# Predictions of a model fitted to DFT for materials that may not exist (not first-principles results)

ML-r²SCAN+rVV10 predicts that GaAs(111)B [F-43m] with a TlErS$_2$(0001) [R-3m] overlayer, lattice match 2 (remark: this method failed a lab check) has a work of separation of 0.39 J/m².
ML-DFT-r2SCAN gives amorphous Si$_{0.87}$B$_{0.09}$W$_{0.04}$O$_{0.21}$N$_{1.19}$ (remark: a learned potential made the glass) a static dielectric constant of 8.2.